Machine-learning estimates, not calculations

ZnO, interstitial Co atom with charge +1, wurtzite | surrogate r2SCAN | migration energy: 0.77 eV
diamond, Sb atom at an interstitial site with charge -1 | surrogate r2SCAN | energy barrier for diffusion (excluding formation): 5.82 eV
monoclinic HfO2, nearest-neighbor pair of a lanthanum atom occupying a hafnium site and boron on the hafnium site | ML-HSE06 (remark: shallow levels aren't counted) | ε(-1/-2) − E_V: 1.59 eV
ZrSiO4 (I41/amd), Y substituting for Si immediately neighbouring an extra F atom between lattice sites | surrogate HSE06 | binding energy (positive if they attract) (Y_Si(0) + F_i(0) → Y_Si–F_i(0)): 1.54 eV